# Estimates from a network trained on simulations for possibly hypothetical materials (not simulated directly)

With ML-r²SCAN, we obtain for Mo2Ag3Al4Nb2C2 in P4/nbm a bulk modulus of 163 GPa.